Hg0.5Mg0.5Se0.75Te0.25/Al0.9375Ga0.0625As0.25Sb0.75 on GaSb(001) by ML-HSE06+SOC (remark: this method failed a lab check) => conduction-band offset (Al₀.₉₃₇₅Ga₀.₀₆₂₅As₀.₂₅Sb₀.₇₅ minus Hg₀.₅Mg₀.₅Se₀.₇₅Te₀.₂₅) 1.0 eV
BeO₃Si (R3̄) by ML-r2SCAN (remark: without LO-TO splitting) => top zone-centre optical mode 922 cm^-1